Estimates, from a fitted model

# ML-estimated band gap [eV]; ML-estimated total thermal conductivity [W m⁻¹ K⁻¹]
BiOBr0.36I0.64 = 1.8 0.90
In0.97Ga1.03O3 = 3.4 17.2
TlCl0.95Br0.05 = 3.3 0.474
Nd3MgAlSe7 = 2.3 0.78
Dy3.96Y0.04TiSe4O4 = 0.25 1.63
orthorhombic Mo2LaPrO9 (Pnma) = 3.5 1.85
PtNa2I4 = 1.4 0.70
K4Cl2O = 3.3 1.40
Y2Ge3MoO12 = 3.6 3.48
Mn4Ca7SO18 = 1.9 2.19
Ag0.65Bi0.45I1.2Br0.8 = 1.7 0.231
In0.06Ga0.94P = 2.2 32.0
Zn0.97Cu0.03Br2 = 4.2 1.74
KV2I2.8Cl0.2O13 = 2.3 1.11
cubic Hf2.7Zr0.3N4 (Fd-3m) = 1.8 4.29
triclinic barium nickel pyrophosphate (P-1) = 4.4 2.40